Learned estimates of DFT results for real and hypothetical materials:

Formula	Symmetry	System	Method	Remark	Result
Hf2TiGeO8	I-42m	Ti and Hf on each other's sites, charge: 0	ML-r²SCAN	-	formation energy of a close antisite pair 0.3 eV
tetragonal CuInSe$_{2}$(101) with a trigonal Si$_{3}$N$_{4}$(10$\bar{1}$0) overlayer, coincidence cell 2	-	-	ML-r2SCAN+rVV10 with HSE06 band edges	-	valence-band offset (Si$_{3}$N$_{4}$ minus CuInSe$_{2}$) -1.5 eV
AlSb/In0.125Al0.625Ga0.25As0.5Sb0.5 on GaAs0.1875Sb0.8125(001)	-	-	ML-HSE06 + SOC	this method failed a lab check	conduction-band offset (In$_{0.125}$Al$_{0.625}$Ga$_{0.25}$As$_{0.5}$Sb$_{0.5}$ minus AlSb) -0.1 eV
calcium tellurate	#60	-	ML-HSE06	-	electronic dielectric constant 3.1
Pd$_{5}$Sb$_{3}$	#123	-	ML-r²SCAN	-	modulus of rigidity (G) 22 GPa
film of a-Y$_{0.6}$Hf$_{0.4}$O$_{1.7}$ on 1L-MoS$_{2}$	-	-	ML-r2SCAN with hybrid band edges	a learned potential made the glass; this method failed a lab check	conduction-band offset (Y$_{0.6}$Hf$_{0.4}$O$_{1.7}$ minus MoS$_{2}$) 3.2 eV
Sn(100) on B2O3(01−11) (trigonal boria structure)	-	-	ML-r2SCAN+rVV10	this method failed a lab check	W$_{sep}$ 0.2 J/m²
Ir(111) on CaF2(110) (fluorite structure)	-	-	ML-r2SCAN+rVV10	this method failed a lab check	W$_{sep}$ 0.6 J/m²
InMoO$_{4}$F	#12	(111) slab	ML-r²SCAN	-	surface energy γ 0.4 J/m²
(H$_{3}$O)Al(H$_{5}$O$_{2}$)F$_{5}$·2H$_{2}$O	#7	-	ML-r2SCAN+rVV10	-	m$_{h}$* 11 m_e
ThIn$_{2}$Si$_{2}$	#139	-	ML-r²SCAN	-	bulk resistivity at room temperature 29 micro-ohm cm
In$_{4}$Se$_{3}$S$_{2}$	#156	(11$\bar{2}$0) slab, from the bulk band edges	ML-HSE06	-	ionisation energy 5.6 eV